Learned estimates of DFT results for known or invented materials (not simulated directly).

Task: estimate the ML-r2SCAN+rVV10 result for the Au(110)–single-layer ZrS₃ interface.
Answer: energy per unit area to separate the interface into unrelaxed slabs 0.71 J/m²